Au3Nb deposited on amorphous SiO2; ML-r2SCAN (remark: a learned potential made the glass); unrelaxed work of separation 0.07 J/m²
Mg3W on amorphous SiO2; ML-r2SCAN (remark: a learned potential made the glass); unrelaxed work of separation 1.26 J/m²
IrZn deposited on amorphous SiO2; ML-r2SCAN (remark: a learned potential made the glass); unrelaxed work of separation 0.43 J/m²
largely disordered Tl3Ni deposited on amorphous ZrO2, with 2 interfacial O atoms per nm²; ML-r2SCAN (remark: a learned potential made the glass); unrelaxed work of separation 1.29 J/m²